These calculated values have been blurred a little, so none is exact

The C_O-La_Hf complex in HfO2 (Pca21) was studied in approximate HSE06 (remark: the host may rearrange around C_O–La_Hf(+5); C_O–La_Hf(+5) may not be converged), where its position of the +5/+1 level above the VBM equals 3.19 eV.